Surrogate-model predictions

Task: estimate the ML-predicted r²SCAN+rVV10 result for a film of Fe3Si(111) on Cs2GeF6(111) (remark: this method failed a lab check: work of separation).
Answer: work of separation 0.5 J/m²

Q: What does ML-predicted r²SCAN+rVV10 give for a film of Sb(0001) on TiRu(100)?
A: The work of separation is 2.6 J/m².

Q: What does ML-predicted r²SCAN+rVV10 give for P-3m1 ZrTe2(0001) on P4/mmm K2PdCl4(100) (remark: this method failed a lab check: work of separation)?
A: The work of separation is 0.2 J/m².

Task: estimate the ML-predicted r²SCAN+rVV10 result for a film of V8N(110) on ScB2(10-11).
Answer: work of separation 4.1 J/m²

Q: What does ML-predicted r²SCAN+rVV10 give for a film of CoGe(110) on TiO2(112) (I41/amd) (remark: this method failed a lab check: work of separation)?
A: The work of separation is 0.9 J/m².

Task: estimate the ML-predicted r²SCAN+rVV10 result for a Pb(111)/Mo-terminated Mo3Si(110) stack (remark: this method has passed no lab check, and failed one on pairs that react).
Answer: work of separation 2.5 J/m²

Q: What does ML-predicted r²SCAN+rVV10 give for a film of ZrSi(001) on YNi2(100)?
A: The work of separation is 3.1 J/m².

Q: What does ML-predicted r²SCAN+rVV10 give for a film of Pd2Ge(10-10) on Pt2Ge3(201)?
A: The work of separation is 2.5 J/m².

Q: What does ML-predicted r²SCAN+rVV10 give for a film of Ni(111) on AlTi4N3(0001)?
A: The work of separation is 5.5 J/m².

Task: estimate the ML-predicted r²SCAN+rVV10 result for a Mo(110)/baddeleyite-structured ZrO2(−111) stack (remark: this method failed a lab check: a work of adhesion's change between two substrates).
Answer: work of separation 1.8 J/m²

Task: estimate the ML-predicted r²SCAN+rVV10 result for a film of V2B3(010) on cubic HfO2(111) (remark: this method failed a lab check: work of separation).
Answer: work of separation 2.3 J/m²

Q: What does ML-predicted r²SCAN+rVV10 give for a film of FeNi3(111) on TiGa3(101)?
A: The work of separation is 3.6 J/m².

Task: estimate the ML-predicted r²SCAN+rVV10 result for Fm-3m KH(100) on P4/nmm BiOCl(001).
Answer: work of separation 0.3 J/m²

Q: What does ML-predicted r²SCAN+rVV10 give for a film of SrNbO3(100) on RhTe(10-10)?
A: The work of separation is 1.4 J/m².

Task: estimate the ML-predicted r²SCAN+rVV10 result for a film of YbIn(111) on CaMgC2O6(10-14) (remark: this method failed a lab check: work of separation).
Answer: work of separation 0.7 J/m²

Task: estimate the ML-predicted r²SCAN+rVV10 result for a film of Ti9Se2(100) on HfTe2(0001).
Answer: work of separation 1.7 J/m²

Task: estimate the ML-predicted r²SCAN+rVV10 result for a film of As(0001) on MoSi2(001).
Answer: work of separation 1 J/m²

Q: What does ML-predicted r²SCAN+rVV10 give for a film of OsP2(010) on Si2CN4(100)?
A: The work of separation is 1.2 J/m².

Q: What does ML-predicted r²SCAN+rVV10 give for Pm-3m YPt3(110) on P21/m TaSe3(001)?
A: The work of separation is 2.1 J/m².

Q: What does ML-predicted r²SCAN+rVV10 give for P63/mmc AlTi4N3(0001) on Pm-3m TiTc(110)?
A: The work of separation is 4.9 J/m².

Task: estimate the ML-predicted r²SCAN+rVV10 result for a film of PrOI(001) on SiO2(100) (P41212).
Answer: work of separation 0.6 J/m²

Task: estimate the ML-predicted r²SCAN+rVV10 result for a film of WC(10-11) on NbP(101).
Answer: work of separation 3.7 J/m²

Q: What does ML-predicted r²SCAN+rVV10 give for F-43m GaAs(100) on F-43m InP(110)?
A: The work of separation is 1 J/m².

Q: What does ML-predicted r²SCAN+rVV10 give for a film of SnO2(101) on ZnTe(110)?
A: The work of separation is 0.6 J/m².